YScIn6 (space group P4/mmm), (001) surface by ML-DFT-r2SCAN -> adsorption energy of H by r2SCAN 0.00 eV
orthorhombic NbIrS₄(211) slab (space group Pmn2₁) by ML-r²SCAN+rVV10 -> ionization energy 5.81 eV
PtIr on top of a-SiO₂ by ML-DFT-r2SCAN (remark: a learned potential made the glass; this method failed a lab check) -> effective work function 5.06 eV
Ge₀.₂₅Si₀.₇₅/Ga₀.₄₃₇₅Al₀.₅₆₂₅As interface, coherently strained to (001)-oriented ZnS by ML-HSE06 + spin-orbit coupling (remark: this method failed a lab check) -> electron barrier from the first layer into the second 0.16 eV
Ge₀.₈₄₃₇₅Si₀.₁₅₆₂₅/Ge₀.₉₆₈₇₅Si₀.₀₃₁₂₅ interface, coherently strained to (001)-oriented Ge₀.₉Sn₀.₁ by ML-HSE06 + spin-orbit coupling (remark: this method failed a lab check) -> electron barrier from the first layer into the second -0.01 eV
In₀.₈₁₂₅Al₀.₁₂₅Ga₀.₀₆₂₅As/AlSb₀.₈₇₅As₀.₁₂₅ interface, coherently strained to (001)-oriented In₀.₈₇₅Al₀.₁₂₅As by ML-HSE06 + spin-orbit coupling (remark: this method failed a lab check) -> hole barrier from the first layer into the second -0.25 eV
cubic HfRu(100) grown on trigonal SrMg₂As₂(0001) by ML-r²SCAN+rVV10 (remark: this method failed a lab check) -> work of separation 2.28 J/m²
hexagonal Dy₃GaSn₄ (space group P6̄) by ML-DFT-r2SCAN -> phonon-limited resistivity at 300 K 32.3 μΩ cm